Surrogate-model predictions

Calculations on Pm-3m Ni3Ge(100) on P63mc MoN(10-10) with ML-estimated r2SCAN+rVV10 yield a work of separation per unit area of 4.34 J m⁻².
Calculations on Co2AlSi2 (01-11) (P-3m1) grown on ZnGeAs2 (110) (I-42d) with ML-estimated r2SCAN+rVV10 (remark: this method failed a lab check: work of separation) yield a work of separation per unit area of 1.55 J m⁻².
With ML-estimated r2SCAN+rVV10, we obtain for Nd (0001) (P63/mmc) grown on V3B4 (110) (Immm) a work of separation per unit area of 3.36 J m⁻².
Calculations on PdCoO2 (0001) (R-3m) grown on YMg (100) (Pm-3m) with ML-estimated r2SCAN+rVV10 yield a work of separation per unit area of 5.73 J m⁻².
With ML-estimated r2SCAN+rVV10, we obtain for GaAs (110) (F-43m) grown on Al2TiO5 (010) (Cmcm) a work of separation per unit area of 0.38 J m⁻².
Calculations on Fm-3m Pb(110) on R-3c AlF3(01-12) with ML-estimated r2SCAN+rVV10 (remark: this method failed a lab check: work of separation) yield a work of separation per unit area of 0.25 J m⁻².
With ML-estimated r2SCAN+rVV10, we obtain for Cr (110) in contact with Sc-terminated ScB2 (11−21) (remark: this method has passed no lab check, and failed one on pairs that react) an interface separation energy of 2.7 J m⁻².
With ML-estimated r2SCAN+rVV10, we obtain for PtCoO2 (0001) (R-3m) grown on ZrSiS (001) (P4/nmm) a work of separation per unit area of 3.29 J m⁻².
Calculations on NdPt2 (111) (Fd-3m) grown on Re (0001) (P63/mmc) with ML-estimated r2SCAN+rVV10 yield a work of separation per unit area of 3.98 J m⁻².
With ML-estimated r2SCAN+rVV10, we obtain for NbRu (101) (P4/mmm) grown on Re (10-11) (P63/mmc) a work of separation per unit area of 5.93 J m⁻².
Calculations on PtSi (100) (Pnma) grown on YNi2 (100) (Fd-3m) with ML-estimated r2SCAN+rVV10 yield a work of separation per unit area of 3.94 J m⁻².
Calculations on NiSb (10-11) (P63/mmc) grown on CuAl (001) (C2/m) with ML-estimated r2SCAN+rVV10 yield a work of separation per unit area of 3.26 J m⁻².